Estimates, from a fitted model

# ML-estimated lattice parameter c [Å]; ML-estimated Young's modulus [GPa]; ML-estimated shear modulus [GPa]; ML-estimated volume per atom [Å^3]
BaMn2Ni2 [No. 164] 8.1 60 23.1 20.2
Mg21Bi25 [No. 167] 13.0 36.9 14.3 28.8
NaEuPO4 [No. 142] 10.4 95 37.5 13.08
Hg8Bi8SI [No. 75] 8.2 31.3 11.2 29.9
MgCo6Ge4 [No. 187] 5.3 205 77 12.92
CdHSeCl [No. 186] 12.2 26.5 9.9 21.3
KHoS2O9 [No. 152] 10.4 54 22.3 13.96
LiTaSi3Se9 [P-6c2] 11.1 32.3 12.5 25.3
SrLa2HgS5 [No. 140] 13.3 74 28.8 24.6
ZrAsPd5 [No. 123] 6.7 160 57 15.64
Ti2P7Pd3Au9 [No. 174] 5.7 96 34.0 16.47
ScNi2Ge2 [No. 139] 10.0 115 41.7 14.91
CoAsH4NO4 [No. 173] 8.7 49.0 19.1 9.94
CeV2BiS8 [No. 141] 13.5 51 19.9 22.7
ErCuGe [No. 186] 6.8 145 60 18.31
K2NiC2 [P-3m1] 5.8 40.3 15.4 22.4